Machine-learning estimates, not calculations

* AlN (space group P63mc), migration of interstitial Sb, wurtzite, charge 0: ML-predicted r2SCAN migration barrier 1.34 eV